These calculated values have been blurred a little, so none is exact

We ran approximate HSE06 on a single Si atom replacing C adjacent to substitutional Sn on the C site in C [Fd-3m] and found that its transition level below conduction band (+1/0) is 3.88 eV.
We ran approximate HSE06 on Hf replacing an Al atom paired with N on the O site in rhombohedral perovskite LaAlO3 (remark: Hf_Al–N_O(+5) is lower with its parts further apart; Hf_Al–N_O(+5) may not be converged; Hf_Al–N_O(+4) has rearranged away from the named sites; Hf_Al–N_O(+4) may not be converged) and found that its transition level below conduction band (+5/+4) is 4.9 eV.
We ran approximate HSE06 on Mg on Hf's site next to Y on Hf's site in HfZrO4 [Pc] (an ordered alloy) (remark: Mg_Hf–Y_Hf(-3) can rearrange into a lower defect; Mg_Hf–Y_Hf can rearrange into a lower defect) and found that its distance of the -1/-3 level below the conduction band is 3.63 eV.
When oxygen in place of one phosphorus atom in zinc-blende InP is calculated with approximate HSE06 (remark: at or just beyond a band edge in HSE06), the 0/-1 level below the conduction band minimum is -0.16 eV.
We ran approximate HSE06 on Mg on Hf's site in monoclinic HfO2 [P21/c] and found that its 0/-2 level below the conduction band minimum is 4.6 eV.
When a B_N substitution paired with the N vacancy in h-BN [P63/mmc] is calculated with approximate HSE06 (remark: B_N–v_N(-1) has rearranged away from the named sites; B_N–v_N(-2) has rearranged away from the named sites), the charge transition level (-1/-2) below the conduction band minimum is 0.07 eV.
We ran approximate HSE06 on a complex of a silicon atom occupying a zirconium site and a V_O vacancy in monoclinic ZrO2 [P21/c] and found that its E_C − ε(-1/-2) is 0.5 eV.
When a complex of F at an O site and a Ge vacancy in hexagonal GeO2 is calculated with approximate HSE06 (remark: a lower state of F_O–v_Ge(+2) may be missing; F_O–v_Ge(+1) can rearrange into a lower defect; F_O–v_Ge can rearrange into a lower defect), the ε(+2/+1) measured down from the conduction band edge is 3.55 eV.